{"formula": "CsAgAl2Cl8", "sg": "P-3", "xc": "ML-r2SCAN+rVV10", "formation energy from the elements [eV/atom]": -1.8}
{"formula": "Mo3Ge", "sg": "P42/n", "case": "(001) surface", "xc": "ML-DFT (r2SCAN)", "surface formation energy [J/m²]": 2.3}
{"formula": "Zr2Nb6Te11", "sg": "P-6m2", "xc": "ML-DFT (r2SCAN)", "elastic shear modulus [GPa]": 48}
{"formula": "MnAl3", "sg": "P42/mnm, No. 136", "case": "neutral Vac_Al center, in the aluminum-rich limit", "xc": "ML-DFT (r2SCAN)", "ΔEf [eV]": 2.1}
{"formula": "ZrNi2Ga/F-terminated diamond(001) interface", "xc": "ML-r2SCAN with HSE06 band edges", "remark": "this method failed a lab check", "n-SBH [eV]": 0.6}
{"formula": "CaIrSn2(010) surface", "sg": "Cmcm, No. 63", "xc": "ML-DFT (r2SCAN)", "sulfur adsorption energy calculated with the r²SCAN functional [eV]": -1.8}
{"formula": "TaN(001) (rock salt structure)/Pd(111) interface", "xc": "ML-r2SCAN+rVV10", "remark": "this method failed a lab check", "ideal work of separation (W_sep) [J/m²]": 3.8}
{"formula": "Cr9C7N2", "sg": "P-6m2, No. 187", "xc": "ML-DFT-PBEsol", "electron-phonon resistivity at 300 K [uOhm cm]": 8}
{"formula": "Ba2Cu(AsO4)2(001) surface", "sg": "C2/m, No. 12", "case": "from the bulk band edges", "xc": "ML-hybrid DFT (HSE06)", "E_vac − E_VBM [eV]": 7.3}
{"formula": "Zn2Si", "sg": "Pnma, No. 62", "case": "neutral Vac_Si center, in the silicon-rich limit", "xc": "ML-DFT (r2SCAN)", "ΔEf [eV]": 0.1}
{"formula": "Cs9K6Tl7Br22", "sg": "I4/mmm, No. 139", "xc": "ML-GW (G0W0@r2SCAN)", "predicted energy band gap [eV]": 4.7}
{"formula": "SiBCO glass (atomic ratio Si:B:C:O = 27:9:50:14, mass density 2.181 g cm⁻³)", "xc": "ML-r2SCAN+rVV10", "remark": "a learned potential made the glass", "Young modulus [GPa]": 153}
{"formula": "Ca2BiO2(AsO4)", "sg": "Cmc21", "case": "neutral O vacancy, O-rich", "xc": "ML-r2SCAN+rVV10", "ΔEf [eV]": 3.1}
{"formula": "C11H9FP2O5", "sg": "P-1, No. 2", "xc": "ML-r2SCAN+rVV10", "predicted energy band gap [eV]": 3.9}
{"formula": "RuAl/Si(110) interface, with Bi segregation", "xc": "ML-r2SCAN with HSE06 band edges", "remark": "this method failed a lab check", "n-SBH [eV]": 0.5}
{"formula": "La5Hf3Ni2B14", "sg": "P21, No. 4", "xc": "ML-DFT (r2SCAN)", "elastic shear modulus [GPa]": 99}
{"formula": "Fd-3m TiW(110) [bcc (110)] on Fd-3m Si(110), fit 2", "xc": "ML-r2SCAN+rVV10", "remark": "this method failed a lab check", "separation work [J/m²]": 4.1}
{"formula": "MgO", "sg": "Fm-3m", "case": "interstitial H, in the growth that favours it most", "xc": "ML-r2SCAN with HSE06 band edges", "remark": "further charges may be stable", "defect formation energy E^f for a mid-gap Fermi level [eV]": 2.6}
{"formula": "(Na,Sr)Ox-inserted amorphous SiO2/HfO2 (inserted cations: 75% Na, 25% Sr)", "xc": "ML-DFT (r2SCAN)", "remark": "a learned potential made the glass; this method failed a lab check; the HfO2 is largely crystalline", "ΔVT [V]": -1.53}
{"formula": "Ba2Sr4Li3Be6As9(001) surface", "sg": "P4, No. 75", "xc": "ML-r2SCAN+rVV10", "E_vac − E_VBM [eV]": 1.7}
{"formula": "VH2/InP(110) interface", "xc": "ML-DFT (r2SCAN)", "interfacial energy σ [J/m²]": 1.1}
{"formula": "BeMoN2", "sg": "P63mc, No. 186", "xc": "ML-hybrid DFT (HSE06)", "predicted energy band gap [eV]": 1.6}
{"formula": "GeTeS glass (atomic ratio Ge:Te:S = 13:15:72)", "xc": "an ML model of a learned potential", "density [g cm⁻³]": 2.9}
{"formula": "Sr2CoSbO6", "sg": "I4/m, No. 87", "xc": "an ML model of an optimally tuned hybrid with spin-orbit coupling", "predicted energy band gap [eV]": 3.2}
{"formula": "Al4SiC4", "sg": "P63mc, No. 186", "case": "H_i center", "xc": "an ML model of the study of a defect (r2SCAN, against HSE06's band edges, with one trapped carrier's self-interaction removed)", "remark": "further charges may be stable", "energy of formation of the defect with the Fermi energy at the gap centre, in the growth limit that favours it [eV]": 1.2}
{"formula": "Rb4MoS5", "sg": "P21, No. 4", "xc": "ML-DFT (r2SCAN)", "electronic contribution to the dielectric constant": 4.3}
{"formula": "TeO2(OCs)2", "sg": "Cmce, No. 64", "xc": "ML-r2SCAN and r2SCAN+rVV10", "electronic contribution to the dielectric constant": 2.8}
{"formula": "Hf–Sc–Zr–O–N glass (28 at.% Hf, 7.2 at.% Sc, 2.6 at.% Zr, 42.3 at.% O and 19.9 at.% N)", "xc": "ML-r2SCAN with HSE06's shift", "remark": "a learned potential made the glass; this method failed a lab check", "predicted E_Tauc [eV]": 3.5}
{"formula": "MgAl2SnN4(100) surface", "sg": "I-4, No. 82", "xc": "ML-r2SCAN+rVV10", "E_vac − E_VBM [eV]": 5.0}
{"formula": "monolayer MoSSe (S side down) on Sc(0001)", "xc": "ML-r2SCAN+rVV10", "Wad (unrelaxed) [J/m²]": 3.0}
{"formula": "CdSe(10-10) [P63mc] covered by Bi2O2Te(101) [I4/mmm]", "xc": "ML-r2SCAN+rVV10 with HSE06 band edges", "valence-band offset (Bi2O2Te minus CdSe) [eV]": 0.8}
{"formula": "Al4Si4C7", "sg": "R-3m, No. 166", "case": "temp. 300 K", "xc": "ML-DFT (r2SCAN)", "κL (isotopically pure) [W m-1 K-1]": 76}